Neural-network predictions for known or invented materials

CsLiGd₂O₄ (#63), (130) slab by ML-r²SCAN -> IP 3.75 eV
ZnAlAsSe (#115), (001) slab by ML-r2SCAN+rVV10 -> IP 5.37 eV
Ba₃Sm₄GeTe₁₁ (#2), (121) slab by ML-r2SCAN+rVV10 (remark: 4f levels left out) -> IP 4.89 eV
MgAl₂SnP₄ (#121), (102) slab by ML-r²SCAN -> IP 5.65 eV
ZnScInS₄ (#74), (105) slab by ML-r2SCAN+rVV10 -> IP 6.10 eV
Mg₂NiW₂TeSe₁₂ (#13), (010) slab by ML-r²SCAN -> IP 5.27 eV
Na₃Sr₂Ga₃Te₆Se₂ (#26), (010) slab by ML-r²SCAN -> IP 4.05 eV
LiInTeS (#24), (011) slab by ML-r2SCAN+rVV10 -> IP 5.74 eV
Sc₃BO₆ (#62), (021) slab by ML-r2SCAN+rVV10 -> IP 6.88 eV
Ta₂O₅ (#51), (001) slab by ML-r²SCAN -> IP 7.88 eV
SnHAsO4 (P21/c), (011) surface by ML-r2SCAN+rVV10 -> IP 6.49 eV
RbB3O5 (P212121), (001) surface by ML-r²SCAN -> IP 5.87 eV
NaBaI₃ (#62), (121) slab by ML-r²SCAN -> IP 6.29 eV
Ca₂ScTaO₆ (#14), (010) slab by ML-r²SCAN -> IP 6.34 eV
NdAg3Te3 (R-3), (11-23) surface by ML-r²SCAN (remark: 4f levels left out) -> IP 5.06 eV
ZrO(SO4) (P212121), (110) surface by ML-r²SCAN -> IP 8.49 eV
C₁₂H₁₂N₂O₃S (#2), (100) slab by ML-r²SCAN -> IP 5.35 eV
SrCu₂GeS₄ (#8), (010) slab by ML-r²SCAN -> IP 4.95 eV
Ba₂TmInSe₅ (#36), (110) slab by ML-r2SCAN+rVV10 (remark: 4f levels left out) -> IP 5.08 eV
Ca₂CeO₄ (#142), (110) slab by ML-r²SCAN -> IP 4.78 eV
TlWSbO6 (Ima2), (011) surface by ML-r²SCAN -> IP 6.23 eV
BaTm₂NiO₅ (#71), (013) slab by ML-r2SCAN+U (remark: 4f levels left out) -> IP 4.54 eV
Cs₁₁Rb₇Sn₆Sb₄Pb₆Au₆ (#35), (111) slab by ML-r²SCAN -> IP 2.38 eV
Fe₂GeO₅ (#58), (011) slab by ML-r²SCAN -> IP 6.71 eV
ZnBe2S3 (Cc), (010) surface by ML-r²SCAN -> IP 6.56 eV
MgK₂MoF₆ (#225), (110) slab by ML-r2SCAN+U -> IP 4.82 eV
ZnZrO₃ (#148), (213̄4) slab by ML-r2SCAN+U -> IP 6.58 eV
Cd₅Te₄Se (#156), (112̄0) slab by ML-r2SCAN+rVV10 -> IP 5.62 eV
NdNb(PO₄)₂(SO₄) (#9), (130) slab by ML-r2SCAN+rVV10 (remark: 4f levels left out) -> IP 7.51 eV
CsAg₃S₂ (#58), (010) slab by ML-r²SCAN -> IP 4.34 eV
SbInS₃ (#62), (100) slab by ML-r²SCAN -> IP 6.15 eV
KTlY₂Hg₂Te₆ (#59), (102) slab by ML-r²SCAN -> IP 4.78 eV